Learned estimates of DFT results for materials that may not exist (not simulated directly).

formula; theory; interface energy [J m⁻²]
Ta2Se contact on 3C-SiC(110); ML-r2SCAN; 1.73
Hf5Sn3 on Si(111); ML-r2SCAN; 0.28